amorphous Ge23Se18Te59
functional: ML-r2SCAN with HSE06's shift
remark: a learned potential made the glass; this method failed a lab check
estimated optical band gap (Tauc): 0.75 eV

amorphous Si0.68Ge0.23B0.09O1.955
functional: ML-r2SCAN+rVV10
remark: a learned potential made the glass
mass density: 2.54 g/cm³

NiAl(110) on Hf-ended SrHfO3(010) (orthorhombic perovskite structure)
functional: ML-r2SCAN+rVV10
remark: this method failed a lab check
work of separation: 1.31 J m-2

amorphous Ge27Sb4Se28Te41
functional: ML-r2SCAN+D3
remark: a learned potential made the glass
formation energy per atom: -0.04 eV per atom

Dy2NaTeNO5 (No. 143), F atom occupying an O lattice site
functional: ML-r2SCAN with HSE06 band edges
remark: further charges may be stable; 4f levels left out
(+/0) CTL above the VBM: 2.88 eV

NaFe2O2(BO3) (Pbam), (120) surface
functional: ML-r2SCAN+U
ionisation energy: 5.31 eV

Y2HgSe4 (Imma)
functional: ML-r2SCAN+rVV10
bulk modulus: 56 GPa

Ag4TeSe5 (P-1), (100) surface
functional: an ML model of the study of adsorption in HSE06+D4 (starting from r2SCAN+rVV10's structures)
adsorption energy ΔE_O calculated with HSE06+D4: 1.92 eV